Rough figures, taken from calculations and perturbed at random

Compound; Symmetry; System; Method; Remark; Result
C-type scandium oxide; -; complex formed by a Si-on-Sc substitution and an O monovacancy; approximate DFT-HSE06; -; (+/2+) double donor level below the conduction band 1.06 eV
wurtzite GaN; P63mc; Cd on Ga's site next to In on Ga's site; approximate DFT-HSE06; -; (-/0) acceptor level below the conduction band 2.73 eV
rutile SnO2; P42/mnm; N on O's site next to Ta on Sn's site; approximate DFT-HSE06; "N_O–Ta_Sn(+6) may not be converged; the host may rearrange around N_O–Ta_Sn(+6)"; (+/6+) transition level below the conduction band 2.47 eV
wurtzite AlN; P63mc; Sc on Al's site next to a vacancy of N; approximate DFT-HSE06; -; (-/0) acceptor level below the conduction band 1.51 eV
alpha-alumina; -; complex formed by a C-on-Al substitution and an Y-on-Al substitution; approximate DFT-HSE06; -; (-/0) acceptor level below the conduction band 2.85 eV
monoclinic zirconia; P2₁/c, #14; complex formed by a Ge-on-Zr substitution and a Hf-on-Zr substitution; approximate DFT-HSE06; -; (2-/0) transition level below the conduction band 1.38 eV
monoclinic hafnium oxide; P2₁/c, #14; complex formed by a Lu-on-Hf substitution and a Lu-on-Hf substitution; approximate DFT-HSE06; the host may rearrange around Lu_Hf–Lu_Hf(0); (2-/0) transition level below the conduction band 4.25 eV
ZrSiO4; I41/amd; F on O's site next to a vacancy of Zr; approximate DFT-HSE06; "the host may rearrange around F_O–v_Zr(+2); a lower state of F_O–v_Zr(+2) may be missing; the host may rearrange around F_O–v_Zr(+1)"; (+/2+) double donor level below the conduction band 5.73 eV
diamond cubic Si; Fd-3m; Se on Si's site next to interstitial O; approximate DFT-HSE06; -; (0/+) donor level below the conduction band -0.11 eV
monoclinic gallium oxide; -; complex formed by a Si-on-Ga substitution and a H interstitial; approximate DFT-HSE06; -; (0/2+) transition level below the conduction band 0.52 eV
monoclinic ordered Hf₀.₅Zr₀.₅O₂; Pc, #7; complex formed by a N-on-O substitution and an Y-on-Zr substitution, compositionally ordered alloy; approximate DFT-HSE06; "the host may rearrange around N_O–Y_Zr(+4); N_O–Y_Zr(+4) may not be converged"; (3+/4+) transition level below the conduction band 4.78 eV
β-silicon nitride; -; complex formed by a C-on-Si substitution and a Mg-on-Si substitution; approximate DFT-HSE06; "some electrons of C_Si–Mg_Si(-4) may be the host's own; C_Si–Mg_Si(-4) may not be converged"; (4-/2-) transition level below the conduction band 1.38 eV